Estimates for ideal, clean interfaces

We ran surrogate r2SCAN+rVV10 on nickel arsenide (10-11) grown on antimony trisulfide (100) (remark: this method failed a lab check: work of separation) and found that its work of separation is 0.75 J/m².

We ran surrogate r2SCAN+rVV10 on fcc cobalt(110) grown on tin(100) and found that its work of separation is 2.87 J/m².